# ML estimates for known or invented materials (not simulated directly)

According to ML-r2SCAN+rVV10, C20H22Br2N2O2 (space group P-1) has a valence-band hole effective mass of 7.0 m_e.